Surrogate-model predictions

ML-predicted r2SCAN+rVV10 gives a Co<sub>2</sub>FeGa(100) [Fm-3m]/Pd<sub>3</sub>Te<sub>2</sub>(010) [Cmcm] junction a W<sub>sep</sub> of 3.07 J/m2. ML-predicted r2SCAN+rVV10 gives a Cr<sub>2</sub>AlC(10-10) [P6<sub>3</sub>/mmc]/LaPd<sub>3</sub>(110) [Pm-3m] junction a W<sub>sep</sub> of 2.73 J/m2. ML-predicted r2SCAN+rVV10 predicts that a Cu(001) coating on PbO(001) (remark: this method failed a lab check: a work of adhesion's change between two substrates) has a W<sub>sep</sub> of 0.85 J/m2. ML-predicted r2SCAN+rVV10 gives a PtSe<sub>2</sub>(0001) [P-3m1]/SrSn<sub>2</sub>As<sub>2</sub>(0001) [R-3m] junction a W<sub>sep</sub> of 0.38 J/m2. ML-predicted r2SCAN+rVV10 predicts that a Cr<sub>2</sub>AlC(0001) [P6<sub>3</sub>/mmc]/BaAgP(10-10) [P6<sub>3</sub>/mmc] junction (remark: this method failed a lab check: work of separation) has a W<sub>sep</sub> of 1.47 J/m2. ML-predicted r2SCAN+rVV10 predicts that Fm-3m Au(111) on F-43m ZnSe(110) (remark: this method failed a lab check: work of separation) has a W<sub>sep</sub> of 0.72 J/m2. ML-predicted r2SCAN+rVV10 gives a SrCuAs(11-20) [P6<sub>3</sub>/mmc]/Sb<sub>2</sub>TeSe<sub>2</sub>(0001) [R3m] junction a W<sub>sep</sub> of 0.6 J/m2. ML-predicted r2SCAN+rVV10 gives a CaMg<sub>2</sub>As<sub>2</sub>(0001) [P-3m1]/AlGaN<sub>2</sub>(100) [Pmc2<sub>1</sub>] [wurtzite (11-20)] junction a W<sub>sep</sub> of 1.55 J/m2. ML-predicted r2SCAN+rVV10 gives an Au(100) [Fm-3m]/TiPtSn(100) [F-43m] junction (remark: this method failed a lab check: work of separation) a W<sub>sep</sub> of 2.58 J/m2. ML-predicted r2SCAN+rVV10 gives a PdCoO<sub>2</sub>(0001) [R-3m]/TaO<sub>2</sub>(100) [P4<sub>2</sub>/mnm] junction a W<sub>sep</sub> of 2.92 J/m2. ML-predicted r2SCAN+rVV10 predicts that a Hf<sub>5</sub>Te<sub>4</sub>(110) [I4/m]/Ag<sub>2</sub>F(10-10) [P-3m1] junction has a W<sub>sep</sub> of 1.61 J/m2. ML-predicted r2SCAN+rVV10 predicts that a NdTe(100) [Fm-3m]/Ba<sub>2</sub>Nb<sub>5</sub>O<sub>9</sub>(001) [P4/mmm] junction has a W<sub>sep</sub> of 1.23 J/m2.